Surrogate-model predictions

According to ML-predicted hybrid DFT (HSE06), a complex of an interstitial chromium atom and oxygen-site carbon in HfO₂ in #29 (remark: shallow levels aren't counted) has a trap level Et − Ev (2−/3−) of 5.62 eV.
According to ML-estimated hybrid DFT (HSE06), F on N's site next to Y on Ga's site in wurtzite GaN in P63mc (remark: shallow levels aren't counted) has a trap level Et − Ev (2+/0) of 2.54 eV.
According to ML-estimated hybrid DFT (HSE06), a complex of an interstitial fluorine atom and gallium-site tungsten in ZnGaInO₄ in #10 (ordered alloy) (remark: shallow levels aren't counted) has a trap level Et − Ev (2+/+) of 2.31 eV.
At the ML-hybrid DFT (HSE06) level, a complex of an interstitial hydrogen atom and an interstitial chromium atom in α-quartz SiO₂ in #154 (remark: shallow levels aren't counted) shows a trap level Et − Ev (3+/2+) of 1.55 eV.
According to ML-predicted hybrid DFT (HSE06), a complex of silicon-site niobium and hafnium-site gallium in hafnon (HfSiO₄) (remark: shallow levels aren't counted) has a trap level Et − Ev (0/−) of 4.95 eV.
According to ML-estimated hybrid DFT (HSE06), a complex of calcium-site scandium and calcium-site germanium in cubic CaF₂ (remark: shallow levels aren't counted) has a trap level Et − Ev (3+/+) of 4.45 eV.
At the ML-estimated hybrid DFT (HSE06) level, a complex of an interstitial potassium atom and zirconium-site calcium in ZrHfO₄ in #7 (ordered alloy) (remark: shallow levels aren't counted) shows a trap level Et − Ev (−/3−) of 5.54 eV.
At the ML-predicted hybrid DFT (HSE06) level, a complex of cadmium-site manganese and tellurium-site chlorine in CdTe (remark: shallow levels aren't counted) shows a trap level Et − Ev (+/0) of 0.84 eV.
According to estimated hybrid DFT (HSE06), a complex of an interstitial nitrogen atom and an interstitial fluorine atom in 4H-SiC (remark: shallow levels aren't counted) has a trap level Et − Ev (−/2−) of 2.37 eV.
At the estimated hybrid DFT (HSE06) level, a complex of an interstitial fluorine atom and lanthanum-site tin in A-type La₂O₃ (remark: shallow levels aren't counted) shows a trap level Et − Ev (2−/4−) of 4.99 eV.
According to ML-estimated hybrid DFT (HSE06), a complex of a nitrogen antisite on the boron site and boron-site cadmium in h-BN in #194 (remark: shallow levels aren't counted) has a trap level Et − Ev (+/0) of 1.56 eV.
At the ML-estimated hybrid DFT (HSE06) level, a complex of aluminum-site tin and aluminum-site hafnium in AlN (remark: shallow levels aren't counted) shows a trap level Et − Ev (2+/0) of 3.67 eV.